Predictions of a model fitted to DFT for known or invented materials (not first-principles results).

Crystal & Functional & Remark & Work of separation [J/m²] \\
\hline
cubic YMg(100) grown on cubic BaF2(111) & ML-r2SCAN+rVV10 & this method failed a lab check & 0.70 \\
tetragonal Sr2Nb5O9(001) grown on tetragonal CuAu(001) & ML-r2SCAN+rVV10 & this method failed a lab check & 1.87 \\
hexagonal BeO(10-10) grown on rhombohedral NaYS2(0001) & ML-r2SCAN+rVV10 & this method failed a lab check & 0.40 \\
Fm-3m TaN(100) on Fm-3m RbF(100) & ML-r2SCAN+rVV10 & this method failed a lab check & 0.53 \\